Surrogate-model predictions

[estimated r²SCAN+rVV10] face-centered cubic silver (111) on monoclinic tantalum pentoxide (100) (remark: this method failed a lab check: work of separation): work of separation = 0.71 J/m²
[estimated r²SCAN+rVV10] La(001) on MgTiO3(0001) (ilmenite structure) (remark: this method failed a lab check: a work of adhesion's change between two substrates): work of separation = 1.41 J/m²
[estimated r²SCAN+rVV10] Fm-3m PbSe(110) on Pn-3m Ag2O(100): work of separation = 1.17 J/m²
[estimated r²SCAN+rVV10] tetragonal pentatungsten trisilicide (101) on oP₁₀-CrB₄ (001): work of separation = 4.82 J/m²
[estimated r²SCAN+rVV10] palladium (111) bonded to TiAl-terminated Ti₃AlN (111) (antiperovskite type) (remark: this method has passed no lab check, and failed one on pairs that react): work of separation = 5.26 J/m²
[estimated r²SCAN+rVV10] Cmcm Pd3S(001) on P-3m1 SnS2(0001) (remark: this method failed a lab check: work of separation): work of separation = 1.09 J/m²
[estimated r²SCAN+rVV10] L12 HfIr₃ (110) on α-Nd₂S₃ (101) (remark: this method failed a lab check: work of separation): work of separation = 2.33 J/m²
[estimated r²SCAN+rVV10] C2/c ZnSiO3(110) on Pnnm FeP2(010): work of separation = 1.11 J/m²
[estimated r²SCAN+rVV10] tetragonal copper dialuminide (110) on cubic yttrium phosphide (100): work of separation = 1.6 J/m²
[estimated r²SCAN+rVV10] cubic LaRh₂ (100) on hexagonal thallium indium disulfide (101̄0) (remark: this method failed a lab check: work of separation): work of separation = 1.57 J/m²
[estimated r²SCAN+rVV10] face-centered cubic nickel (110) on monoclinic lanthanum tantalate (100) (remark: this method failed a lab check: work of separation): work of separation = 1.16 J/m²
[estimated r²SCAN+rVV10] tetragonal V₃B₂ (110) on tetragonal BaHfN₂ (001) (remark: this method failed a lab check: work of separation): work of separation = 1.84 J/m²
[estimated r²SCAN+rVV10] trigonal tantalum hemicarbide (011̄1) on orthorhombic ruthenium diboride (110): work of separation = 4.36 J/m²
[estimated r²SCAN+rVV10] orthorhombic yttrium monosilicide (111) on cubic CoGa (111): work of separation = 3.47 J/m²
[estimated r²SCAN+rVV10] Pm-3m TiTc(110) on P2/c InNbO4(110) (remark: this method failed a lab check: work of separation): work of separation = 2.41 J/m²
[estimated r²SCAN+rVV10] orthorhombic calcium titanate (100) on rhombohedral BiAlO₃ (112̄0): work of separation = 2.76 J/m²
[estimated r²SCAN+rVV10] rhombohedral aluminum fluoride (0001) on rhombohedral KLaTe₂ (011̄2): work of separation = 1.04 J/m²
[estimated r²SCAN+rVV10] CuZn (110) bonded to lanthanum aluminate (101̄4) (rhombohedral perovskite type) (remark: this method failed a lab check: a work of adhesion's change between two substrates): work of separation = 1.09 J/m²
[estimated r²SCAN+rVV10] CuZn (110) bonded to lanthanum scandate (100) (orthorhombic perovskite type) (remark: this method failed a lab check: a work of adhesion's change between two substrates): work of separation = 1.06 J/m²
[estimated r²SCAN+rVV10] orthorhombic FeAl₃Si₂ (110) on rhombohedral KLaTe₂ (011̄2) (remark: this method failed a lab check: work of separation): work of separation = 0.74 J/m²
[estimated r²SCAN+rVV10] tetragonal Mo₅Ge₃ (110) on B2 YAg (110): work of separation = 2.72 J/m²
[estimated r²SCAN+rVV10] cubic SrHg (100) on L12 ThRh₃ (100): work of separation = 3.37 J/m²
[estimated r²SCAN+rVV10] tetragonal yttrium disilicide (001) on rhombohedral LaCuO₃ (011̄2): work of separation = 6.23 J/m²
[estimated r²SCAN+rVV10] hexagonal chromium antimonide (101̄0) on orthorhombic dicobalt silicide (101): work of separation = 2.8 J/m²
[estimated r²SCAN+rVV10] I4/mmm MoSi2(101) on Pnma PbBr2(101) (remark: this method failed a lab check: work of separation): work of separation = 0.7 J/m²
[estimated r²SCAN+rVV10] tetragonal tin (100) on orthorhombic strontium zinc oxide (100) (remark: this method failed a lab check: work of separation): work of separation = 0.75 J/m²
[estimated r²SCAN+rVV10] cubic MgPd (110) on antiperovskite Na₃OCl (100) (remark: this method failed a lab check: work of separation): work of separation = 1.31 J/m²
[estimated r²SCAN+rVV10] titanium (0001) bonded to B-terminated scandium diboride (112̄1) (aluminium diboride type) (remark: this method has passed no lab check, and failed one on pairs that react): work of separation = 5.29 J/m²
[estimated r²SCAN+rVV10] cubic ScPtSb (110) on chalcopyrite zinc tin antimonide (110): work of separation = 1.78 J/m²
[estimated r²SCAN+rVV10] P21/m TiS3(001) on P-421m BaS3(001): work of separation = 0.19 J/m²
[estimated r²SCAN+rVV10] P4/nmm LaSF(001) on I-42d CuInSe2(110): work of separation = 0.64 J/m²
[estimated r²SCAN+rVV10] MoSi2-type TaNi₂ (110) on C15 YRh₂ (100): work of separation = 3.82 J/m²